Throughout this document, values are a machine-learned model's estimates of what the named functional would produce, not calculations or measurements. Some random noise has been added.

What does surrogate r2SCAN give for the film-substrate work of separation (including relaxation, with the impurity remaining on the surface where it is more stable) of TiN(001) (rock salt structure) covered first with Cl at a coverage of 0.62 ML and then with La(111) (remark: not checked against measurements)? 0.5 J/m².
Surrogate r2SCAN+rVV10 | Ca(111)/Ti-ended Ti2AlC(0001) (211 MAX structure) with an amount of N equivalent to 0.86 ML between film and substrate (remark: this method has passed no lab check, and failed one on pairs that react) | relaxed adhesion energy (work per area to split the interface, minimized over which surface keeps the impurity) | 2.6 J/m²
The surrogate r2SCAN number for the relaxed separation energy per unit area of C40-type TaSi2(10-11) coated with Sb(0001), with 5.4 Si atoms per square nanometre at the boundary (remark: not checked against measurements) is 0.33 J/m2.
Here the relaxed work of separation (cost per unit area of detaching the film, with the impurity on the more favourable face) for zircon-type YVO4(100) coated with Ir(001), with 2.2 Al atoms per square nanometre at the boundary (remark: not checked against measurements) is given by surrogate r2SCAN as 0.8 J/m2.
With exchange and correlation described by surrogate r2SCAN, the relaxed adhesion energy (work per area to split the interface, minimized over which surface keeps the impurity) for NiAl(110) on Al-ended Ti2AlC(0001) (211 MAX structure) with Cr impurities at 3.4e14 cm⁻² between them (remark: not checked against measurements) is 2.6 J/m².
System: Ir(111) bonded to YF3(111) (β-YF3 structure) with O at an areal density of 5.0 nm^-2 in between (remark: this method failed a lab check: a work of adhesion's change between two substrates); functional: surrogate r2SCAN+rVV10; relaxed adhesion energy (work per area to split the interface, minimized over which surface keeps the impurity): 0.64 J/m².
For a system consisting of the Ni(001)/Pd-ended PdCoO2(0001) (delafossite structure) interface with a sheet density of 6.3e14 C atoms per cm² (remark: not checked against measurements), the surrogate r2SCAN relaxed film-substrate work of separation is 3.68 J/m2.
